According to ML-DFT-r2SCAN, a dilute Sn dopant in hexagonal Ag (P6₃/mmc) has an E_sol relative to the pure solute element of 0.04 eV.
According to ML-r2SCAN+U, monoclinic Ca₃ZnO₄ (Cm) (remark: without LO-TO splitting) has a top zone-centre optical mode of 546 cm-1.
At the ML-HSE06+D3 level, rhombohedral Er₂SiBr₂ (R-3m) (remark: 4f levels left out) shows an estimated Eg of 0.41 eV.
At the ML-r2SCAN+rVV10, from the Fermi surface level, monoclinic Mn₃Cu₃O₇F₈ (C2/m) shows an average Drude plasma frequency of 0.79 eV.
At the ML-r2SCAN with HSE06 band edges level, a Sr vacancy defect in monoclinic BaSr₃Si₄O₁₂ (C2) (in the growth that favours it most) (remark: further charges may be stable) shows a defect formation energy with EF halfway between the VBM and CBM of 1.12 eV.
According to ML-DFT-r2SCAN, the orthorhombic W₂Si₃O₁₂(001) surface (Pbcn) (from the bulk band edges) has an IP of 9.26 eV.
According to an ML model of the study of adsorption in HSE06+D4 (starting from r2SCAN's structures), the hexagonal Sc₆FeGe₂(11-21) surface (P-62m) has an adsorption energy ΔE_S calculated with HSE06+D4 of -3.88 eV.
At the ML-DFT-r2SCAN level, Si₀.₇₈Mg₀.₂₂O₁.₁₄N₀.₄₂ glass (remark: a learned potential made the glass) shows a formation energy per atom (ΔEf) of -2.34 eV per atom.
According to ML-DFT-PBEsol, orthorhombic Sn₃I₄Br₂ (Fdd2) has an estimated Eg of 1.76 eV.
At the ML-DFT-r2SCAN level, cubic YBa₄Au₃O₁₂ (Im-3) shows a shear elastic modulus of 39.3 GPa.
According to ML-r2SCAN+U, AlYIn2O6 (R3) (at 300 K) has an isotopically pure lattice thermal conductivity of 8.2 W/mK.
At the ML-DFT-r2SCAN level, the monoclinic BaZn₃CuSi₂As₉(100) surface (C2/m) shows an IP of 4.13 eV.
At the ML-r2SCAN+rVV10 level, Hf₂Ge(101)/Cr₃C(001) (remark: this method failed a lab check) shows a work of separation per unit area of 4.68 J/m2.
At the ML-DFT-r2SCAN level, tetragonal TiNi₅Pt₂ (I4/mmm) shows an estimated Eg of 0.00 eV.
According to ML-DFT-r2SCAN, Zr6Ni3Bi8Pt3 (R3m) (at 300 K) has an isotopically pure lattice thermal conductivity of 4.2 W/mK.
According to ML-r2SCAN+rVV10, C14H14O2 (P321) has a formation energy from the elements of -0.13 eV per atom.